ML-r²SCAN predicts that La₅AsIn₆ (space group Immm) has a plasmonic quality −ε1/ε2 at 633 nm of 0.14. ML-r²SCAN gives CaAgAu (space group P-6m2) a reflectance (650 nm) of 59.2 %.